# Values estimated by a neural network for real and hypothetical materials

We ran ML-DFT (r2SCAN) on VY on amorphous ZrO2 (remark: a learned potential made the glass; this method failed a lab check) and found that its EWF is 3.56 eV.